Estimates, from a fitted model

# ML-estimated volume per atom V₀ [Å³]; ML-estimated highest zone-centre phonon frequency [cm⁻¹]
SrCu9Sb4: 17.43 210
AlTeH6C2I3: 20.8 2831
Ta6Be7: 12.88 695
Co2Te2Cl2O5: 16.38 692
MgZn(SiO3)2: 10.25 1053
Zr6Al7: 19.08 391
KSn2Cl5: 28.4 247
Fe2PbS3.58Se0.42: 21.6 400